Estimated by a model fitted to DFT

ML-r2SCAN run on wurtzite GaN, interstitial Co atoms, q = 0 finished: kinetic barrier to long-range diffusion = 0.67 eV
ML-estimated r2SCAN run on 3C-SiC, vacancy-assisted O on C sites (with V_C) in charge state 0 finished: migration energy = 3.98 eV